Surrogate-model predictions for materials that may not exist

ML-r²SCAN run on Ag3O4P (P21/m, no. 11) (remark: without LO-TO splitting) finished: ω_max(Γ) = 1032 cm-1
ML-r2SCAN+U run on FeO6Sc2Ti (P1, no. 1) (remark: without LO-TO splitting) finished: ω_max(Γ) = 673 cm-1
ML-r²SCAN run on InMgS4Y (P4122, no. 91) (remark: without LO-TO splitting) finished: ω_max(Γ) = 362 cm-1
ML-r2SCANh run on Ca15PoS14 (P63/mmc) (remark: without LO-TO splitting) finished: ω_max(Γ) = 351 cm-1